Estimates from a network trained on simulations for materials that may not exist (not calculations).

Q: What does ML-r2SCAN meta-GGA give for LaMo$_{2}$SbO$_{9}$ (C2/c)?
A: The hole mass is 12.9 m_e.

Q: What does ML-r2SCAN+rVV10 give for C$_{11}$H$_{10}$N$_{4}$O$_{3}$S$_{2}$ (P$\bar{1}$)?
A: The hole mass is 7.6 m_e.

Task: estimate the ML-r2SCAN+rVV10 result for CrCl (Pbcm).
Answer: hole mass 3.6 m_e

Task: estimate the ML-r2SCAN+rVV10 result for Sc2H2BrCl3 (P3m1).
Answer: hole mass 1.59 m_e

Q: What does ML-r2SCAN meta-GGA give for Ba$_{4}$Mg$_{4}$H$_{2}$IO$_{8}$F (P$\bar{1}$)?
A: The hole mass is 3.6 m_e.

Q: What does ML-r2SCAN+rVV10 give for WReSe$_{4}$ (Cmm2)?
A: The hole mass is 1.00 m_e.

Q: What does ML-r2SCAN+rVV10 give for SrCaSe2 (P4/mmm)?
A: The hole mass is 0.74 m_e.

Q: What does ML-r2SCAN+U give for KGaUBr$_{6}$ (P$\bar{3}$1c)?
A: The hole mass is 4.5 m_e.

Q: What does an ML model of a calculation of effective masses (r2SCAN on HSE06's structure, without spin-orbit coupling) give for Zn$_{4}$TeS$_{3}$ (P4$_{2}$/mnm)?
A: The mean hole mass is 0.63 mₑ.

Q: What does ML-r2SCAN+rVV10 give for C$_{32}$H$_{22}$CuN$_{8}$O$_{4}$S$_{4}$ (P1)?
A: The hole mass is 10.9 m_e.

Q: What does ML-r2SCAN meta-GGA give for Li$_{2}$CdZrF$_{8}$ (I$\bar{4}$)?
A: The hole mass is 14.6 m_e.

Task: estimate the ML-r2SCAN+rVV10 result for C$_{34}$H$_{22}$F$_{4}$ (P$\bar{1}$).
Answer: hole mass 5.3 m_e

Task: estimate the ML-r2SCAN meta-GGA result for SrCaAlTaO$_{6}$ (I$\bar{4}$).
Answer: hole mass 2.26 m_e

Q: What does ML-r2SCAN+rVV10 give for C13H12Se4O2 (P21/m)?
A: The hole mass is 4.2 m_e.

Q: What does ML-r2SCAN+rVV10 give for RbNa$_{2}$BS$_{3}$ (Pmmn)?
A: The hole mass is 1.45 m_e.

Task: estimate the ML-r2SCAN+rVV10 result for Y$_{2}$ScAsO$_{6}$ (Pc).
Answer: hole mass 2.75 m_e

Q: What does ML-r2SCAN meta-GGA give for NaSrGaO3 (Cc)?
A: The hole mass is 5.3 m_e.

Q: What does ML-r2SCAN+U give for BiMnO(PO$_{4}$) (P$\bar{1}$)?
A: The hole mass is 14.5 m_e.

Q: What does ML-r2SCAN+rVV10 give for C$_{7}$H$_{16}$B$_{9}$F (Cc)?
A: The hole mass is 15.1 m_e.

Q: What does ML-r2SCAN+rVV10 give for NaAlSiS4 (Cmcm)?
A: The hole mass is 1.40 m_e.

Q: What does ML-r2SCAN+rVV10 give for C$_{4}$H$_{3}$N$_{3}$S (Pna2$_{1}$)?
A: The hole mass is 6.2 m_e.

Q: What does ML-r2SCAN meta-GGA give for Sr$_{2}$Ca$_{2}$YNO$_{4}$ (P2$_{1}$/c)?
A: The hole mass is 1.64 m_e.

Q: What does ML-r2SCAN meta-GGA give for Ag2MnN2 (P-3m1)?
A: The hole mass is 0.74 m_e.

Q: What does ML-r2SCAN+U give for ZrSiHfO6 (P42nm)?
A: The hole mass is 1.92 m_e.

Task: estimate the ML-r2SCAN+U+rVV10 result for RbCoTbCl$_{6}$ (C2).
Answer: hole mass 9.9 m_e

Task: estimate the ML-r2SCAN+U result for NiInTeO$_{6}$ (P4$_{2}$nm).
Answer: hole mass 2.28 m_e

Q: What does ML-r2SCAN meta-GGA give for CdTiO3 (R-3)?
A: The hole mass is 2.16 m_e.

Task: estimate the ML-r2SCAN+rVV10 result for TlAgPb₂Cl₆ (thallium silver lead chloride) (R3).
Answer: hole mass 3.04 m_e

Q: What does ML-r2SCAN+rVV10 give for C$_{12}$H$_{11}$ClN$_{4}$O$_{2}$Pd (C2/m)?
A: The hole mass is 8.9 m_e.

Task: estimate the ML-r2SCAN+rVV10, averaged at 300 K result for ZnGaS$_{2}$ (I$\bar{4}$2d).
Answer: mean hole mass 0.88 mₑ

Task: estimate the ML-r2SCAN+rVV10 result for Cs11LiSb2Te3S2 (C2).
Answer: hole mass 5.0 m_e

Task: estimate the ML-r2SCAN+rVV10 result for Ba6V4Te15O40 (P4/mmm).
Answer: hole mass 28.3 m_e